Predictions of a model fitted to DFT for real and hypothetical materials:

SrY3HfN5 (P2/m); ML-r2SCAN; valence-band hole effective mass 0.6 mₑ
La5ScAg6 (Immm), (100) surface; ML-r2SCAN; electron work function 3.0 eV
junction between β-Al0.75Ga1.25O3 and β-Al1.25In0.25Ga0.5O3, pseudomorphic on β-Al1.25In0.5Ga0.25O3(010); an ML model of a dielectric-dependent hybrid + SOC (remark: this method failed a lab check); VBO (β-Al0.75Ga1.25O3 relative to β-Al1.25In0.25Ga0.5O3) 0.2 eV
Ba2InTe5Y (Fmmm); ML-r²SCAN+rVV10; valence-band hole effective mass 0.6 mₑ
B14H10CuO4 (P21/c); ML-r²SCAN+rVV10; valence-band hole effective mass 10 mₑ
FeSbZr2 (Cmmm); ML-r2SCAN; ω_p 2.6 eV
amorphous Lu–C–N (50 at.% Lu, 29 at.% C and 21 at.% N, 2.160 g/cm3); ML-r2SCAN (remark: a learned potential made the glass); ε_s 16
Cl8H24P24PbReSr2 (P-1); ML-r²SCAN+rVV10; predicted energy gap 1.5 eV
BaPtIn2Sc (I4mm); ML-HSE06; predicted energy gap 0.0 eV
Na2S3Sn2 (C2/m); ML-HSE06; predicted energy gap 1.4 eV
amorphous SiO2/HfO2 with an oxide layer of 75% Ga and 25% Y; ML-r2SCAN (remark: a learned potential made the glass; this method failed a lab check; the HfO2 is largely crystalline); shift in threshold voltage -0.03 V
a-Al2O3 covered by crystalline Ni3Ir; ML-r2SCAN (remark: a learned potential made the glass; this method failed a lab check); effective work function 5.0 eV